Surrogate-model predictions

When PbS (110) grown on SrMg₂As₂ (0001) is calculated with ML-predicted r2SCAN+rVV10, the work of separation is 0.79 J/m².

We ran ML-predicted r2SCAN+rVV10 on P63/mmc Co(0001) on F-43m InSb(110) (remark: this method failed a lab check: work of separation) and found that its work of separation is 1.81 J/m².